These notes report only estimates from a machine-learned model of what the named methods would give, not calculations or measurements. Some random noise has been added.

In this work, the solute segregation energy (energy with the dopant at its preferred interface site less that with it in the semiconductor) for one Cr atom in an interstitial position at the Si(110) face beneath a layer of Cr3Si (A15) (remark: an idealized interface) at the ML-predicted r2SCAN level is about -2.58 eV.
Going by ML-predicted r2SCAN, the interfacial work of separation (both surfaces relaxed, impurity retained by the one that binds it more strongly) for the CuPd(110)/tugarinovite-type WO2(100) interface after the addition of 11.7 atoms of B per square nanometre (remark: not checked against measurements) should be about 1.6 J/m2.
Our ML-predicted r2SCAN estimate of the relaxed work of separation (cost per unit area of detaching the film, with the impurity on the more favourable face) for Cr(110)/C-ended tungsten carbide-type WC(0001) with 6.2 atoms of F per square nanometre between film and substrate (remark: not checked against measurements) is 4.3 J/m2.
This section concerns interstitial vanadium located at the Ge(001)/Hf5Si3 boundary (remark: an idealized interface), whose solute segregation energy (energy with the dopant at its preferred interface site less that with it in the semiconductor) in ML-predicted r2SCAN is -2.86 eV.
In ML-predicted r2SCAN, the dopant segregation energy associated with an interface between CoSi (FeSi type) and Si(110) containing interstitial C (remark: an idealized interface) is -1.5 eV.
Q: What is the ML-predicted HSE06 binding energy (cost of moving the two defects far apart, all species neutral) for a pair of adjacent defects in cuprite Cu2O comprising one Mo atom in an interstitial position and the Sc interstitial? A: about 1.7 eV.
What does ML-predicted r2SCAN give for the segregation energy (negative when the best interface site is more stable than a site inside the semiconductor) of the CoAl/Si(001) interface with an interstitial W atom (remark: an idealized interface)? -3.0 eV.
Method: ML-predicted r2SCAN+rVV10; property: relaxed work of separation (cost per unit area of detaching the film, with the impurity on the more favourable face); structure: the interface between In(101) and ZrO2(111) (baddeleyite structure) containing Mg at 10.8 atoms per nm² (remark: this method failed a lab check: a work of adhesion's change between two substrates); value: 1.0 J/m².
For Sb occupying one Si site at the interface of VP4 on SiGe(001) (remark: an idealized interface), the segregation energy (energy change on moving the dopant from inside the semiconductor to its most stable interface site) at the ML-predicted r2SCAN level of theory is -0.6 eV.
With the ML-predicted HSE06 functional, the neutral-pair binding energy for fluorite CeO2 containing H substituting for O and a single Sb atom replacing O as nearest neighbours works out to 0.2 eV.
The ML-predicted r2SCAN+rVV10 data give the work of adhesion (energy per area to part the interface into relaxed surfaces, leaving the impurity where the energy is lower) for Pt3Sn(111) on O-ended PdCoO2(0001) (delafossite structure) with C at 0.25 monolayer coverage where the two meet (remark: this method has passed no lab check, and failed one on pairs that react) as about 2.4 J/m2.
Estimated trapping energy (energy released when the neutral cluster binds one more neutral interstitial) for the defect in Ge made by adding Zr at an interstitial site to the B4V complex (ML-predicted HSE06): about 4.77 eV.
ML-predicted r2SCAN+rVV10 | the Mo(110)/KCl(001) (rock salt structure) interface after the addition of B at a coverage of 0.54 ML (remark: this method failed a lab check: a work of adhesion's change between two substrates) | work of separation | about 0.4 J/m2
The ML-predicted HSE06 pairwise binding energy for the Au-on-Ge substitution as a nearest neighbour of Cd at a site normally held by Ge in germanium (remark: all defects neutral) is about 1.3 eV.
